## Si(001)–ZrRu₂ interface, with interfacial Ge
ML-r2SCAN with HSE06 band edges results
remark: this method failed a lab check
n-type Schottky barrier: 0.43 eV

## crystalline MoScC₂ gate electrode on a-Al₂O₃, with 2 interfacial O atoms per nm²
ML-r²SCAN results
remark: a learned potential made the glass
unrelaxed interfacial separation energy per unit area: 2.99 J/m²